Estimated by a model fitted to DFT

Within ML-r2SCAN+rVV10, R-3 SbI3(0001) on C2/c LuNbO4(22-1) is found to have a work of separation of 0.4 J/m².
P63/mmc Tm(10-10) on P63/mmc Ti3Al(10-10) was studied in ML-r2SCAN+rVV10, where its work of separation equals 3 J/m².
Within ML-r2SCAN+rVV10, Fm-3m CaO(100) on I41/a CaMoO4(001) is found to have a work of separation of 0.6 J/m².
Within ML-r2SCAN+rVV10, P-3m1 Ag2F(01-11) on P63/mmc Tc(10-11) is found to have a work of separation of 2.8 J/m².
Within ML-r2SCAN+rVV10, the tetragonal NbP(001)/tetragonal AlInAs2(112) [zincblende (110)] interface (remark: this method failed a lab check: work of separation) is found to have a work of separation of 2.7 J/m².
Within ML-r2SCAN+rVV10, the orthorhombic SrSn(111)/tetragonal ZnGa2S4(100) interface (remark: this method failed a lab check: work of separation) is found to have a work of separation of 1 J/m².
Within ML-r2SCAN+rVV10, Cmcm Y3Ge4(001) on Cmcm ZrGe2(010) is found to have a work of separation of 2.1 J/m².
Within ML-r2SCAN+rVV10, the tetragonal FePt(100)/cubic HfB12(100) interface is found to have a work of separation of 4.7 J/m².
Fm-3m Rh(100) on Pa-3 MgTe2(100) was studied in ML-r2SCAN+rVV10 (remark: this method failed a lab check: work of separation), where its work of separation equals 2.4 J/m².
the tetragonal NbAs(001)/cubic FeSi(100) interface was studied in ML-r2SCAN+rVV10 (remark: this method failed a lab check: work of separation), where its work of separation equals 4.4 J/m².
Within ML-r2SCAN+rVV10, the rhombohedral LiPb(10-11)/orthorhombic YF3(101) interface (remark: this method failed a lab check: work of separation) is found to have a work of separation of 0.8 J/m².
the hexagonal Os(10-11)/orthorhombic PdF4(010) interface was studied in ML-r2SCAN+rVV10 (remark: this method failed a lab check: work of separation), where its work of separation equals 4.3 J/m².
a Nb(110)/ζ-Fe2N-structured W2C(101) stack was studied in ML-r2SCAN+rVV10 (remark: this method has passed no lab check, and failed one on pairs that react), where its work of separation equals 4.7 J/m².
Within ML-r2SCAN+rVV10, the tetragonal CoPt(001)/orthorhombic YGe(001) interface is found to have a work of separation of 3.3 J/m².
Within ML-r2SCAN+rVV10, the cubic SnTe(110)/tetragonal HfGeO4(112) interface is found to have a work of separation of 0.7 J/m².
Within ML-r2SCAN+rVV10, the orthorhombic HfGe2(010)/cubic Ta(110) interface is found to have a work of separation of 4.6 J/m².
the tetragonal WSi2(001)/orthorhombic Ga(111) interface was studied in ML-r2SCAN+rVV10, where its work of separation equals 2.1 J/m².
Within ML-r2SCAN+rVV10, the tetragonal CoPt(101)/hexagonal PtSb(10-10) interface is found to have a work of separation of 1.9 J/m².
Within ML-r2SCAN+rVV10, the cubic ZrO2(111)/rhombohedral RbDyO2(0001) interface is found to have a work of separation of 0.3 J/m².
Within ML-r2SCAN+rVV10, the cubic NiAl(110)/cubic YPt3(110) interface is found to have a work of separation of 4.4 J/m².
the cubic Co2FeGa(111)/hexagonal TaS2(0001) interface was studied in ML-r2SCAN+rVV10, where its work of separation equals 2.4 J/m².
Within ML-r2SCAN+rVV10, the cubic ScPd3(110)/rhombohedral BaTiO3(11-20) interface (remark: this method failed a lab check: work of separation) is found to have a work of separation of 2 J/m².
Sr(001) on HfO2(100) (polar orthorhombic hafnia structure) was studied in ML-r2SCAN+rVV10 (remark: this method failed a lab check: a work of adhesion's change between two substrates), where its work of separation equals 1.4 J/m².
Within ML-r2SCAN+rVV10, the cubic BaO(100)/rhombohedral NaTmS2(10-14) interface is found to have a work of separation of 1.1 J/m².